crystal & space group & system & method & remark & result \\
\hline
Cu4 Pd1 Sb1(211) surface & F-43m, cubic & - & ML-r²SCAN & - & specific surface energy 1.2 J/m^2 \\
Ca47 Mo1 O16 Sn16 & I4/mmm, tetragonal & - & ML-r²SCAN & - & plasma energy 0.8 eV \\
hexagonal zirconium diboride (10-11)/cubic rubidium hydride (100) & - & - & ML-r²SCAN+rVV10 with HSE06 band edges & this method failed a lab check & electron Schottky barrier 0.7 eV \\
amorphous Si0.63Al0.25Ca0.12O0.99N0.51 & - & - & ML-r²SCAN+rVV10 & a learned potential made the glass & density (d) 2.8 g/cm³ \\
Mg2Au/Ga2AsP(001) & - & - & ML-r²SCAN with HSE06 band edges & this method failed a lab check & electron Schottky barrier 1.0 eV \\
In0.5Al0.5P/In0.3125Al0.5Ga0.1875P on GaAs(001) & - & - & ML-HSE06 + spin-orbit coupling & this method failed a lab check & valence band offset of the first layer with respect to the second layer -0.1 eV \\
HfSiS/tungsten diselenide monolayer junction & - & - & ML-r²SCAN+rVV10 & - & unrelaxed interfacial cleavage energy 0.3 J/m^2 \\
amorphous As20Sb5Te54Se21 & - & - & ML-r²SCAN with HSE06's shift & a learned potential made the glass; this method failed a lab check & estimated Tauc band gap 0.7 eV \\
O6 Rh2 Sr3(01-12) surface & R-3, rhombohedral & - & ML-r²SCAN & - & specific surface energy 1.1 J/m^2 \\
P-4m2 AlInP2(100) [zincblende (110)] on F-43m BN(110) & - & - & ML-r²SCAN+rVV10 & this method failed a lab check & separation work 0.5 J/m^2 \\
amorphous Ge28Sb10Te62 & - & - & ML-r²SCAN+D3 & a learned potential made the glass & form. energy 0.0 eV per atom \\
Fe7 W1 & P-6m2, hexagonal & - & ML-GGA-PBEsol & - & bulk resistivity at room temperature 35 μΩ·cm \\
O4 V1 Y1 & I4_1/a, tetragonal & temperature: 300 & ML-r²SCAN & - & directionally averaged lattice thermal conductivity κ_l at 300 K for a monoisotopic composition (Peierls–Boltzmann equation, r2SCAN) 7 W/m-K \\
In2 Ti1 & P6/mmm, hexagonal & interchange of one In atom and one Ti atom, charge: 0 & ML-r²SCAN & - & antisite pair formation energy (nearby sites) 1.6 eV \\
B2 O6 Sr1 Zr1(0001) surface & R-3, rhombohedral & from the bulk band edges & ML-r²SCAN & - & E_vac − E_VBM 4.8 eV \\
PtRu/amorphous zirconia stack & - & - & ML-r²SCAN & a learned potential made the glass; this method failed a lab check & effective metal work function 4.8 eV \\
Ge1 Ti1 Y1 & P4/nmm, tetragonal & interchange of one Y atom and one Ti atom, charge: 0 & ML-r²SCAN & - & antisite pair formation energy (nearby sites) 2.0 eV \\
Ag1 O7 S2 Ta1 & Cmcm, orthorhombic & - & ML-HSE & - & estimated E_gap 3.5 eV \\
As1 Bi4 Ca2 Sn1 & C2/c, monoclinic & - & ML-HSE & - & estimated E_gap 0.0 eV \\
amorphous 37Ta2O5·37TiO2·26HfO2 & - & - & ML-r²SCAN with HSE06's shift & a learned potential made the glass; this method failed a lab check & estimated Tauc band gap 4.4 eV \\
Pnma CaZrO3(001) on Pbam PbZrO3(100) & - & - & ML-r²SCAN+rVV10 with HSE06 band edges & - & valence band offset of the film with respect to the substrate -1.9 eV \\
Ir & Fm-3m & dilute Pd solute & ML-r²SCAN & - & solution energy E_sol (elemental solute reference) 0.6 eV \\
Tb4Co3Ga16 & P4/mmm & - & ML-r²SCAN & - & G 68 GPa \\
Br6 Hf1 Li1 Na1 & P-31c, trigonal & - & ML-r²SCAN+rVV10 & - & formation energy -1.7 eV per atom \\